Estimates for ideal, clean interfaces

Formula	Theory	Remark	Work of separation [J m⁻²]
tetragonal HfH2(101) deposited on tetragonal NbPd3(101)	ML-r2SCAN+rVV10	-	2.96
cubic TmMg(100) deposited on monoclinic MgGeO3(110)	ML-r2SCAN+rVV10	this method failed a lab check: work of separation	2.14
orthorhombic NiGe(001) deposited on hexagonal Nb3Se4(10-10)	ML-r2SCAN+rVV10	-	1.53
tetragonal IrO2(100) deposited on cubic Al(110)	ML-r2SCAN+rVV10	-	4.54
cubic MgAg(100) deposited on hexagonal AcCl3(10-10)	ML-r2SCAN+rVV10	this method failed a lab check: work of separation	0.28
cubic Nb3Te(110) deposited on cubic ZnTe(110)	ML-r2SCAN+rVV10	this method failed a lab check: work of separation	2.49
Pnma BaCO3(101) on Fd-3m La2Sn2O7(100)	ML-r2SCAN+rVV10	-	1.16
cubic PrHg(100) deposited on cubic ZnFe2O4(100)	ML-r2SCAN+rVV10	this method failed a lab check: work of separation	3.89